Rough figures, taken from calculations and perturbed at random

According to approximate HSE06, a complex of Mg substituting for Al and one N atom in place of a host O atom at nearest-neighbour separation in alpha-Al2O3 [R-3c] (remark: Mg_Al–N_O(+4) can rearrange into a lower defect; Mg_Al–N_O(+4) may not be converged) has a +4/+3 ionization level above the VBM of 0.42 eV. According to approximate HSE06, the nearest-neighbour configuration of one Y atom in place of a host Hf atom and the C-on-O substitution in monoclinic HfO2 [P21/c] has a +2/0 level, VBM-referenced of 2.83 eV. At the approximate HSE06 level, an empty Al lattice site immediately neighbouring a single O atom replacing N in wurtzite AlN [P63mc] shows a +1/0 level, VBM-referenced of 0.79 eV.